Estimates, from a fitted model

# ML-estimated Knoop hardness [GPa]; ML-estimated incompressibility [GPa]; ML-estimated Debye temperature [kelvins]; ML-estimated ΔH_f [eV atom⁻¹]
TbH0.57F1.33 5.5 83 330 -2.86
Fe0.015Co0.96Ni0.029Sb0.98As0.02S0.996 9.3 115 400 -0.43
Ce2Cu5Zr 3.48 79 220 -0.19
SrDyAgS3 2.24 60 260 -1.84
Lu3Ga5O12 14.7 183 510 -2.91
HfZr5C6 25.0 223 670 -1.07
Ti0.9Zr0.1 2.61 101 360 -0.05
Be21Pd25 5.5 180 380 -0.56
WPt 6.2 321 390 -0.23
CaGe3Fe2Sn 4.73 88 310 -0.29
Ge3BiS3 1.46 32.3 220 -0.32
P4S12SbTl5 0.70 19.3 160 -0.39
Li5Al3F14 2.36 59 560 -3.64
ErNbP4 8.2 139 460 -0.95
AgMgAsS3 1.65 40.8 240 -0.64
Fe2Ge (space group Pnma) 4.98 155 370 -0.08
AlFe2N (space group P63/mmc) 8.5 166 530 -0.47
SmFe6Au6 4.06 141 250 -0.10
FeCoNiCu 1.85 159 390 -0.03
FeIr2 3.79 276 380 -0.07
TmRhN 9.9 191 310 -1.28
Pt0.95Cu0.05 1.02 285 240 0.02
Hg3S1.9Se0.1Cl2 0.490 26.5 130 -0.55
AlMo4C3 5.8 247 500 -0.20
Dy3AgGeS7 4.63 72 280 -1.61
Rb3O 0.472 8.6 99 -0.85
RbAg8HgPS7 1.06 40.0 150 -0.32
LaPdSi2 5.6 109 370 -0.89
CdCo3Ge 5.8 143 340 -0.04
ordered HfGe0.5Sn0.5 4.44 130 260 -0.64
V3Ir0.46Co0.54 9.2 223 490 -0.32
YRu3B 8.0 207 360 -0.38